Machine-learning estimates, not calculations

compound & theory & remark & work of separation [J/m²] \\
\hline
Ni(111) in contact with ZnO(10−10) & ML-estimated r2SCAN+rVV10 & this method failed a lab check: a work of adhesion's change between two substrates & 1.97 \\